Please note that all values here are machine-learned estimates of the indicated method's results, not actual calculations or measurements. Some random noise has been added.

Property: pair binding energy; system: a pair of adjacent defects in ZnSe comprising the V_Zn defect and one Na atom in an interstitial position (remark: all defects neutral); ML-estimated HSE06 value: 3.78 eV.
ML-estimated r2SCAN+rVV10 | the Cu(111)/BaO-ended cubic perovskite-type BaZrO3(001) boundary decorated with 11.4 Cl atoms per square nanometre (remark: this method failed a lab check: a work of adhesion's change between two substrates) | relaxed adhesion energy (work per area to split the interface, minimized over which surface keeps the impurity) | 0.81 J/m2
For the separation energy per unit area (after relaxation, impurity kept on the side that minimizes the energy) of the Sc(0001)/sinoite-type Si2N2O(110) interface after the addition of 4.0 atoms/nm² of O (remark: not checked against measurements), ML-estimated r2SCAN yields 2.4 J/m².
With the ML-estimated HSE06 functional, the pair stabilization energy (energy saved by combining two neutral defects into a neutral complex) for ZnSe (F-43m) in which the Se monovacancy has captured interstitial Na works out to 0.9 eV.
The ML-estimated HSE06 number for the defect-pair binding energy of C (Fd-3m) with one Cu atom in an interstitial position sitting right next to the Al_i defect (remark: all defects neutral) is 3.24 eV.
The ML-estimated HSE06 result for the cumulative binding energy of a dopant-vacancy complex of composition In2AlV in Si (remark: all defects neutral) is 4.8 eV.
Based on ML-estimated r2SCAN, the segregation energy (best interface site versus semiconductor bulk, negative values favour pile-up) for an extra W atom between lattice sites at the interface between Hf5Ge3 and SiGe(001) (remark: an idealized interface) is estimated at -2.41 eV.
In the case of Cd at a site normally held by Ga with the Bi_P substitutional defect as its nearest neighbour in zinc-blende GaP, the neutral-state binding energy from ML-estimated HSE06 is about 0.37 eV.
For the best-site segregation energy (interface minus semiconductor interior) of the Ta interstitial at the interface that SiGe(110) forms with LaZn (remark: an idealized interface), ML-estimated r2SCAN yields about -2.4 eV.
Checked the ML-estimated HSE06 neutral-pair binding energy for the 1NN complex of a single Na interstitial with one Fe atom in place of a host Ga atom in InGaZnO4 and got about 0.84 eV.
In this work, the best-site segregation energy for an interstitial H atom in the interfacial region of Cr3Si/Si(110) (remark: an idealized interface) at the ML-estimated r2SCAN level is -1.07 eV.
If ML-estimated r2SCAN is used for In substituting for Si sitting between the Ti3Cu4 film and the Si(110) surface (remark: an idealized interface), the resulting segregation energy (minimum dopant energy over interface sites minus its energy within the semiconductor) is -1.5 eV.
Question: For the Zn-on-Si substitution at the buried interface of TaGe2-covered Si(001) (remark: an idealized interface), what is the interfacial dopant segregation energy in ML-estimated r2SCAN? Answer: -2.2 eV.
